Estimated by a model fitted to DFT

{"compound": "film of InAs(110) (F-43m) on GaS(0001) (P6₃/mmc)", "method": "ML-estimated r²SCAN+rVV10", "work of separation W_sep [J m-2]": 0.21}
{"compound": "film of Cu(100) (Fm-3m) on GeO₂(110) (P4₂/mnm)", "method": "ML-estimated r²SCAN+rVV10", "remark": "this method failed a lab check: work of separation", "work of separation W_sep [J m-2]": 1.41}
{"compound": "film of Ni₃Sn₄(001) (C2/m) on IrO₂(100) (P4₂/mnm)", "method": "ML-estimated r²SCAN+rVV10", "work of separation W_sep [J m-2]": 2.18}
{"compound": "film of AlSb(110) (F-43m) on La₂Hf₂O₇(110) (Fd-3m)", "method": "ML-estimated r²SCAN+rVV10", "work of separation W_sep [J m-2]": 0.85}
{"compound": "film of PdCoO₂(01-12) (R-3m) on Cu₃TaTe₄(110) (P-43m)", "method": "ML-estimated r²SCAN+rVV10", "remark": "this method failed a lab check: work of separation", "work of separation W_sep [J m-2]": 0.89}
{"compound": "P4/mmm MnIr(110) on P42/mnm Ti2N(210)", "method": "ML-estimated r²SCAN+rVV10", "work of separation W_sep [J m-2]": 4.19}
{"compound": "film of Ti(0001) (P6₃/mmc) on SrPd₅(11-21) (P6/mmm)", "method": "ML-estimated r²SCAN+rVV10", "work of separation W_sep [J m-2]": 4.51}
{"compound": "Cd(0001) on PtSi(111) (MnP structure)", "method": "ML-estimated r²SCAN+rVV10", "remark": "this method has passed no lab check, and failed one on pairs that react", "work of separation W_sep [J m-2]": 1.66}
{"compound": "film of FePt(100) (P4/mmm) on Ag₃Sn(100) (Pmmn)", "method": "ML-estimated r²SCAN+rVV10", "work of separation W_sep [J m-2]": 2.67}
{"compound": "film of TiAl₃(112) (I4/mmm) on Cu₃Au(110) (Pm-3m)", "method": "ML-estimated r²SCAN+rVV10", "work of separation W_sep [J m-2]": 2.88}
{"compound": "film of Cu(110) (Fm-3m) on SrWO₄(001) (I4₁/a)", "method": "ML-estimated r²SCAN+rVV10", "remark": "this method failed a lab check: work of separation", "work of separation W_sep [J m-2]": 0.71}
{"compound": "film of TaN(11-20) (P-62m) on BaMg₂Sb₂(10-11) (P-3m1)", "method": "ML-estimated r²SCAN+rVV10", "remark": "this method failed a lab check: work of separation", "work of separation W_sep [J m-2]": 1.04}
{"compound": "film of Ti₃AlN(100) (Pm-3m) on TmAu(111) (Pm-3m)", "method": "ML-estimated r²SCAN+rVV10", "work of separation W_sep [J m-2]": 2.67}
{"compound": "Pbcn Mo2C(010) on P63/mmc Be(0001)", "method": "ML-estimated r²SCAN+rVV10", "work of separation W_sep [J m-2]": 4.21}
{"compound": "film of Ta₂B(001) (I4/mcm) on Ni₃S₂(10-11) (R32)", "method": "ML-estimated r²SCAN+rVV10", "work of separation W_sep [J m-2]": 3.72}
{"compound": "Fm-3m PbS(100) on F-43m GaSb(100)", "method": "ML-estimated r²SCAN+rVV10", "work of separation W_sep [J m-2]": 0.72}
{"compound": "Pm-3m ScAl3(100) on P63/mmc MnBi(10-10)", "method": "ML-estimated r²SCAN+rVV10", "work of separation W_sep [J m-2]": 1.44}
{"compound": "Ce(111) bonded to C54-type TiSi₂(001)", "method": "ML-estimated r²SCAN+rVV10", "remark": "this method has passed no lab check, and failed one on pairs that react", "work of separation W_sep [J m-2]": 2.75}
{"compound": "film of SnSe₂(0001) (P-3m1) on DyCl₃(021) (Cmcm)", "method": "ML-estimated r²SCAN+rVV10", "work of separation W_sep [J m-2]": 0.12}
{"compound": "film of Hf₂Si(001) (I4/mcm) on InGaSb₂(100) (P-4m2) [zincblende (110)]", "method": "ML-estimated r²SCAN+rVV10", "remark": "this method failed a lab check: work of separation", "work of separation W_sep [J m-2]": 2.54}
{"compound": "film of ZrNi₃(10-10) (P6₃/mmc) on FePt(001) (P4/mmm)", "method": "ML-estimated r²SCAN+rVV10", "work of separation W_sep [J m-2]": 4.65}
{"compound": "film of Nb₃Pt(100) (Pm-3n) on LaPd₃(111) (Pm-3m)", "method": "ML-estimated r²SCAN+rVV10", "work of separation W_sep [J m-2]": 3.39}
{"compound": "film of Ra(110) (Im-3m) on MoP₂(010) (Cmc2₁)", "method": "ML-estimated r²SCAN+rVV10", "work of separation W_sep [J m-2]": 1.83}
{"compound": "film of ScRh₃(100) (Pm-3m) on Na(110) (Im-3m)", "method": "ML-estimated r²SCAN+rVV10", "work of separation W_sep [J m-2]": 1.64}
{"compound": "film of In(001) (I4/mmm) on AuSn(10-11) (P6₃/mmc)", "method": "ML-estimated r²SCAN+rVV10", "work of separation W_sep [J m-2]": 1.41}
{"compound": "film of Nb₅Se₄(110) (I4/m) on SrPd₅(10-10) (P6/mmm)", "method": "ML-estimated r²SCAN+rVV10", "work of separation W_sep [J m-2]": 2.24}
{"compound": "Y(0001) bonded to rutile-type TiO₂(110)", "method": "ML-estimated r²SCAN+rVV10", "remark": "this method failed a lab check: a work of adhesion's change between two substrates", "work of separation W_sep [J m-2]": 3.65}
{"compound": "Pm-3m MgAu(100) on Cmcm CaPtO3(010)", "method": "ML-estimated r²SCAN+rVV10", "remark": "this method failed a lab check: work of separation", "work of separation W_sep [J m-2]": 4.77}
{"compound": "I41/amd HfSiO4(110) on C2/c SrGa4O7(100)", "method": "ML-estimated r²SCAN+rVV10", "work of separation W_sep [J m-2]": 1.27}
{"compound": "P4/mbm YB4(100) on Im-3m Na(110)", "method": "ML-estimated r²SCAN+rVV10", "work of separation W_sep [J m-2]": 1.4}
{"compound": "film of Au(111) (Fm-3m) on Ba₃GeO(010) (Pnma)", "method": "ML-estimated r²SCAN+rVV10", "remark": "this method failed a lab check: work of separation", "work of separation W_sep [J m-2]": 1.21}
{"compound": "Fm-3m HgPo(100) on I41/amd WB(001)", "method": "ML-estimated r²SCAN+rVV10", "work of separation W_sep [J m-2]": 1.66}